ML-r2SCAN with HSE06's shift predicts that amorphous Al24Se76 (remark: a learned potential made the glass; this method failed a lab check) has an estimated Tauc gap energy E_T of 1.63 eV.
ML-r2SCAN with HSE06's shift gives amorphous Si33Ga67 (remark: a learned potential made the glass; this method failed a lab check) an estimated Tauc gap energy E_T of 1.13 eV.
ML-r2SCAN with HSE06's shift predicts that a-Te-Se-Ge-Si (28 at.% Se, 20 at.% Ge and 6 at.% Si, balance Te) (remark: a learned potential made the glass; this method failed a lab check) has an estimated Tauc gap energy E_T of 0.86 eV.
ML-r2SCAN with HSE06's shift predicts that a-(Si₀.₄₆Hf₀.₄₂Zr₀.₁₂)O₂ (remark: a learned potential made the glass; this method failed a lab check) has an estimated Tauc gap energy E_T of 5.74 eV.
ML-r2SCAN with HSE06's shift predicts that amorphous Ga46Ge17Sb4Se33 (remark: a learned potential made the glass; this method failed a lab check) has an estimated Tauc gap energy E_T of 0.87 eV.
ML-r2SCAN with HSE06's shift predicts that amorphous Sc53La47 oxide (remark: a learned potential made the glass; this method failed a lab check) has an estimated Tauc gap energy E_T of 5.23 eV.
ML-r2SCAN with HSE06's shift gives amorphous Ga38Ag8Se35Te19 (remark: a learned potential made the glass; this method failed a lab check) an estimated Tauc gap energy E_T of 1.10 eV.
ML-r2SCAN with HSE06's shift predicts that a-Si₂₇.₆B₉.₆Al₂.₈O₃₂.₄N₂₇.₆ (remark: a learned potential made the glass; this method failed a lab check) has an estimated Tauc gap energy E_T of 5.18 eV.
ML-r2SCAN with HSE06's shift predicts that amorphous hafnium magnesium niobium oxide (Hf₀.₄₁Mg₀.₃₃Nb₀.₂₆O₁.₈) (remark: a learned potential made the glass; this method failed a lab check) has an estimated Tauc gap energy E_T of 4.50 eV.
ML-r2SCAN with HSE06's shift predicts that amorphous silicon barium germanium oxide (Si₀.₆₆Ba₀.₂₁Ge₀.₁₃O₁.₇₉) (remark: a learned potential made the glass; this method failed a lab check) has an estimated Tauc gap energy E_T of 5.88 eV.
ML-r2SCAN with HSE06's shift predicts that a-Sb-Se-Te (35 at.% Se and 20 at.% Te, balance Sb) (remark: a learned potential made the glass; this method failed a lab check) has an estimated Tauc gap energy E_T of 0.88 eV.
ML-r2SCAN with HSE06's shift predicts that a-B-Zr-Al-O (cation ratio B:Zr:Al = 82:9:9) (remark: a learned potential made the glass; this method failed a lab check) has an estimated Tauc gap energy E_T of 6.22 eV.
ML-r2SCAN with HSE06's shift predicts that a-B₂₂.₉Si₂₀.₄O₁₉.₈N₃₆.₉ (remark: a learned potential made the glass; this method failed a lab check) has an estimated Tauc gap energy E_T of 4.59 eV.
ML-r2SCAN with HSE06's shift predicts that amorphous zirconium hafnium tantalum oxide (Zr₀.₅₈Hf₀.₃₅Ta₀.₀₇O₂.₀₃₅) (remark: a learned potential made the glass; this method failed a lab check) has an estimated Tauc gap energy E_T of 5.04 eV.
ML-r2SCAN with HSE06's shift predicts that a-Bi-Nb-Ti-O (cation ratio Bi:Nb:Ti = 76:19:5) (remark: a learned potential made the glass; this method failed a lab check) has an estimated Tauc gap energy E_T of 3.37 eV.
ML-r2SCAN with HSE06's shift gives a-Te-Si (15 at.% Si, balance Te) (remark: a learned potential made the glass; this method failed a lab check) an estimated Tauc gap energy E_T of 0.71 eV.
ML-r2SCAN with HSE06's shift gives amorphous In56Mg24Co20 oxide (remark: a learned potential made the glass; this method failed a lab check) an estimated Tauc gap energy E_T of 2.59 eV.
ML-r2SCAN with HSE06's shift predicts that amorphous bismuth tellurium lanthanum oxide (Bi₀.₅₅Te₀.₂₆La₀.₁₉O₁.₆₃) (remark: a learned potential made the glass; this method failed a lab check) has an estimated Tauc gap energy E_T of 3.36 eV.
ML-r2SCAN with HSE06's shift gives a-Si-P-Ti-O (cation ratio Si:P:Ti = 83:10:7) (remark: a learned potential made the glass; this method failed a lab check) an estimated Tauc gap energy E_T of 5.06 eV.
ML-r2SCAN with HSE06's shift gives a-Te-Si (29 at.% Si, balance Te) (remark: a learned potential made the glass; this method failed a lab check) an estimated Tauc gap energy E_T of 1.12 eV.
ML-r2SCAN with HSE06's shift gives amorphous Si58La34Al8 oxide (remark: a learned potential made the glass; this method failed a lab check) an estimated Tauc gap energy E_T of 6.49 eV.
ML-r2SCAN with HSE06's shift predicts that a-Hf-Zr-Al-O (cation ratio Hf:Zr:Al = 80:14:6) (remark: a learned potential made the glass; this method failed a lab check) has an estimated Tauc gap energy E_T of 5.38 eV.
ML-r2SCAN with HSE06's shift gives amorphous aluminum potassium silicon oxide (Al₀.₄₉K₀.₄Si₀.₁₁O₁.₁₅₅) (remark: a learned potential made the glass; this method failed a lab check) an estimated Tauc gap energy E_T of 5.02 eV.
ML-r2SCAN with HSE06's shift gives amorphous As33Sb17Se50 (remark: a learned potential made the glass; this method failed a lab check) an estimated Tauc gap energy E_T of 1.31 eV.